Neural-network predictions for known or invented materials (not first-principles results)

Ta (Im-3m), dilute Mo solute by ML-r²SCAN => heat of solution from its element -0.34 eV
InxGa1−xP (x = 0.4375)/In0.25Ga0.75Sb0.375P0.625 heterostructure on GaAs(001) by ML-HSE06+SOC (remark: this method failed a lab check) => electron barrier from the first layer into the second 0.07 eV
Zr3NbTe6S4O18 (P1) by ML-HSE06 => predicted band gap 1.35 eV
monolayer WSi2N4 on HfN(100) by ML-r²SCAN+rVV10 => unrelaxed work of separation 0.70 J/m²
melt-quenched amorphous 34.1Al2O3–24.6Ta2O5–41.3HfO2 (mol%) by ML-r²SCAN (remark: a learned potential made the glass) => static dielectric constant 14.1
trigonal Er2O2Se(01-11)/sulvanite-type Cu3VSe4(100) heterointerface by ML-r²SCAN+rVV10 with HSE06 band edges (remark: 4f levels left out) => valence offset (film less substrate) 0.07 eV
YAlInGaTe4 (P-1) by ML-evGW0 => predicted band gap 1.49 eV
Y3Si3BC2O15 (P-1), Si vacancy by ML-HSE06 (remark: further charges may be stable) => transition level above valence band (0/-1) 2.26 eV
Zn2MoO4(TeO3) (P21), Cr on Zn's site by ML-DD-RSH-CAM (remark: further charges may be stable) => transition level above valence band (0/-1) 5.43 eV
Rb4YScSb2S8 (P2_1) by ML-r²SCAN (remark: without LO-TO splitting) => highest zone-center phonon 360 cm-1
Dy2Ho2V2O11 (P21/c) by ML-r²SCAN => electronic permittivity 4.19
RbCuTe (P213), (100) surface by ML-r²SCAN+rVV10 => ionization potential 3.30 eV
ruthenium (P6_3/mmc), isolated Ti solute atom by ML-r²SCAN => heat of solution from its element -1.09 eV
Cu(Bi) alloy at 450 K by ML-r²SCAN => free energy of segregation to grain boundaries -1.05 eV
KF·2H2O (Pmc2_1) by ML-r²SCAN and r²SCAN+rVV10 => electronic permittivity 1.97
Hf11In5Si5Ge (Amm2) by ML-r²SCAN => shear modulus 71 GPa
ordered Hf0.5Zr0.5RhSb (R3m), Te-for-Sb substitution by ML-HSE06 (remark: further charges may be stable) => transition level above valence band (+1/0) 1.47 eV
Mg3Zr8Ga4N3 (C2/c) by ML-GGA-PBEsol => bulk modulus 118 GPa
NaTlF6 (P312) by ML-r²SCAN (remark: without LO-TO splitting) => highest zone-center phonon 560 cm-1
Ca2CdS3 (P6_3mc), (10-10) surface plane by ML-r²SCAN+rVV10 => ionization potential 5.38 eV
melt-quenched amorphous Si0.73Mg0.27O1.014N0.477 by an ML model of a learned potential => density 2.67 g/cm³
InxGa1−xAs (x = 0.25)/ZnxMg1−xSe (x = 0.125) heterostructure on GaAs0.5625Sb0.4375(001) by ML-HSE06+SOC (remark: this method failed a lab check) => hole barrier from the first layer into the second 1.75 eV
SrSnO3/YInO3 heterostructure on Ba0.5Sr0.5ZrO3(001) by an ML model of a dielectric-dependent hybrid+SOC (remark: this method failed a lab check) => hole barrier from the first layer into the second -0.64 eV
YTiSb4 (Amm2), (011) surface plane by an ML model of the study of adsorption in HSE06 (starting from r²SCAN's structures) => adsorption energy of OH by HSE06 -1.24 eV
AlxGa1−xSb (x = 0.4375)/ZnxCd1−xTe (x = 0.5625) heterostructure on InP(001) by ML-HSE06+SOC (remark: this method failed a lab check) => electron barrier from the first layer into the second 0.06 eV
Pd(001) on Si-ended W5Si3(110) (W5Si3 structure) by ML-r²SCAN+rVV10 (remark: this method failed a lab check) => work of separation 4.22 J/m²
monolayer GeSe on Co(10-10) by ML-r²SCAN+rVV10 with HSE06 band edges (remark: this method failed a lab check) => electron barrier 0.82 eV
MoNi3 on Si(110), with segregated Te by ML-r²SCAN with HSE06 band edges (remark: this method failed a lab check) => electron barrier 0.33 eV
VH2–InP(100) interface by ML-r²SCAN with HSE06 band edges (remark: this method failed a lab check) => electron barrier 0.20 eV
BaTcC4 (P21/c), neutral Tc vacancy, Tc-rich by ML-r²SCAN => formation energy 2.37 eV
Sn4O2IBrF2 (Pmna) by ML-r²SCAN => electronic permittivity 5.06
melt-quenched amorphous Sb5Se65Te30 by ML-r²SCAN+rVV10 (remark: a learned potential made the glass) => Young's modulus 15.6 GPa